Neural-network predictions for possibly hypothetical materials (not calculations):

| crystal | space group | case | functional | remark | result |
|---|---|---|---|---|---|
| a-Mg0.54Ge0.46O0.75N0.48 | - | - | an ML model of a learned potential | - | density 3.52 g/cm³ |
| AgSr2AlS4 | I-42m | antisite Al on the Sr sublattice (Al_{Sr}) | ML-r²SCAN with HSE06 band edges | further charges may be stable | ε(+/0) − Ev 2.22 eV |